Machine-learning estimates for possibly hypothetical materials (not first-principles results):

## BiScS₃ (space group P2₁/m, no. 11), bismuth-on-sulfur antisite
ML-HSE06 results
remark: further charges may be stable
transition level ε(1+/0) measured from the VBM: 0.82 eV

## Zn₂GeO₄ (space group I-42d, no. 122), oxygen self-interstitial
ML-r2SCAN with HSE06 band edges results
remark: further charges may be stable
transition level ε(1+/0) measured from the VBM: 1.27 eV